CuGaAs4Se8 (P-42m), (001) surface | ML-r2SCAN | ionization energy: 5.25 eV
Mn2Al4Se3O18(1 1 0) (No. 136) | ML-r²SCAN+U | ionization energy: 7.41 eV
Na4NH(1 1 2) (No. 88) | ML-r2SCAN | ionization energy: 2.43 eV
Rb2HfAs2 (Ibam), (010) surface | ML-r2SCAN | ionization energy: 2.52 eV